ML-r2SCAN+rVV10 with HSE06 band edges predicts that LaMg2(110) (Fd-3m) deposited on In4Te3(010) (Pnnm) (remark: this method failed a lab check) has a Schottky barrier Φn of 0.10 eV.
ML-HSE06 + SOC gives the InGaAs (62.5% In)–In0.1875Al0.8125As0.4375Sb0.5625 heterointerface grown on InAs(001) (remark: this method failed a lab check) a valence band offset (In0.625Ga0.375As relative to In0.1875Al0.8125As0.4375Sb0.5625) of 0.05 eV.
ML-r2SCAN gives C5H7Cl2NO2 [P21/c] an ε∞ of 2.78.
ML-r2SCAN+rVV10 with HSE06 band edges gives Pnma CuSbS2(001) on F-43m GaAs(100) a valence band offset (CuSbS2 relative to GaAs) of -0.89 eV.
ML-r2SCAN predicts that Tm2Ir2Pb [P3] has an electrical resistivity at 300 K of 85 uOhm cm.
ML-r2SCAN with HSE06 band edges gives an As(Te) center in RuSbTe [P21/c] (remark: further charges may be stable) an acceptor level (0/-1) above Ev of 0.00 eV.
ML-r2SCAN gives Ta3Lu on amorphous ZrO2 with 7 O/nm² between them (remark: a learned potential made the glass; this method failed a lab check) an effective work function of 3.58 eV.
ML-r2SCAN+rVV10 predicts that the (10-12) Rb2PtAs2S6 surface [P-3] has a surface formation energy of 0.37 J/m².
ML-r2SCAN predicts that RbSF5 [P31m] has a mh* of 12.9 m₀.
ML-r2SCAN gives CaGaSiH [P3m1] a mean κ_lat at 300 K with no phonon–isotope scattering (r2SCAN phonon BTE) of 7.1 W/(m·K).
ML-HSE06 gives RbBa(CO3)2 [C2/c] a predicted band gap of 0.00 eV.
ML-r2SCAN+rVV10 gives the (100) surface of MgSiP2 [Pna21] a valence band maximum below the vacuum level of 5.40 eV.
ML-HSE06 + SOC predicts that In0.0625Al0.5625Ga0.375As0.9375P0.0625/Al0.875Ga0.125As0.75Sb0.25 on In0.75Al0.25As(001) (remark: this method failed a lab check) has a conduction band offset (Al0.875Ga0.125As0.75Sb0.25 relative to In0.0625Al0.5625Ga0.375As0.9375P0.0625) of 0.10 eV.
an ML model of a dielectric-dependent hybrid + SOC gives the NaTaO3–CaHfO3 heterointerface grown on PrScO3(001) (remark: this method failed a lab check) a valence band offset (NaTaO3 relative to CaHfO3) of 0.37 eV.
ML-r2SCAN+U and HSE06 predicts that BaNi2(VO4)2 [R-3] has an ε∞ of 4.05.
ML-r2SCAN predicts that Ce4GeBiSe2 [P2/m] has a compression modulus of 54 GPa.